Surrogate-model predictions

Within ML-HSE06, a nearest-neighbor pair of interstitial N and Ta replacing a Ga atom in wurtzite GaN (remark: shallow levels aren't counted) is found to have a +1/0 level relative to the VBM of 2.87 eV.
A nearest-neighbor pair of a N_i interstitial and an extra, interstitial hydrogen atom in ceria (CeO2) (Fm-3m) was studied in ML-HSE06, where its neutral binding energy equals 2.06 eV.
A vacancy on the Zn site beside a W atom occupying a Zn site in zinc-blende ZnS (F-43m) was studied in ML-predicted HSE06, where its binding energy with pair and constituents neutral equals 3.64 eV.
A nearest-neighbor pair of F substituting for O and Be replacing a Si atom in HfSiO4 (I41/amd) was studied in ML-HSE06, where its binding energy (positive if they attract) (Be_Si(0) + F_O(+1) → Be_Si–F_O(+1)) equals 1.23 eV.
Within surrogate HSE06, N in interstitial configuration, q = +2 in GeO2 (P42/mnm) (rutile) is found to have a rate-limiting migration barrier of 1.59 eV.
The nearest-neighbour configuration of interstitial Be and the In-on-Ga substitution in beta-Ga2O3 (C2/m) was studied in estimated HSE06 (remark: shallow levels aren't counted), where its transition level below conduction band (+2/0) equals 0.19 eV.
The P_O-O_i pair in α-Al2O3 was studied in ML-estimated HSE06, where its binding energy associated with P_O(-1) + O_i(0) → P_O–O_i(-1) equals 1.81 eV.
Interstitial H next to interstitial Li in o-HfO2 (Pca21) was studied in estimated HSE06 (remark: shallow levels aren't counted), where its transition level below conduction band (0/-2) equals 0.52 eV.
Within ML-HSE06, the V_Si-C_i pair in silicon (remark: shallow levels aren't counted) is found to have an energy of the 0/-1 transition above the valence band top of 0.93 eV.
Ru in interstitial configuration, q = +2 in Cu2O (Pn-3m) (cuprite) was studied in surrogate r2SCAN, where its kinetic barrier to long-range diffusion equals 1.2 eV.
C in place of one P atom next to Na substituting for In in zinc-blende InP was studied in estimated HSE06, where its energy lowering upon pairing, C_P(-1) + Na_In(-1) → C_P–Na_In(-2) equals 0.03 eV.
Within ML-predicted HSE06, Mg on Si's site next to interstitial H in 3C-SiC (F-43m) (remark: shallow levels aren't counted) is found to have a transition level for 0/-1 relative to the VBM of 0.59 eV.
Na on Hf's site next to Zr on O's site in HfZrO4 (Pc) (an ordered alloy) was studied in estimated HSE06, where its charge-neutral pair binding energy equals 8.99 eV.
Within ML-predicted HSE06, Nb in place of one Ga atom next to Re in place of one Ga atom in InGaZnO4 (P2/m) (an ordered alloy) is found to have a binding energy (positive if they attract) (Nb_Ga(+2) + Re_Ga(0) → Nb_Ga–Re_Ga(+2)) of 0.32 eV.
The first-neighbour pair formed by the Si vacancy and the Na interstitial in α-quartz SiO2 (P3221) was studied in ML-predicted HSE06, where its complex binding energy, v_Si(-4) + Na_i(+1) → v_Si–Na_i(-3) equals 5.39 eV.
The P_La-Ti_La pair in hexagonal La2O3 was studied in surrogate HSE06 (remark: shallow levels aren't counted), where its location of ε(-3/-4) above the valence band edge equals 4.95 eV.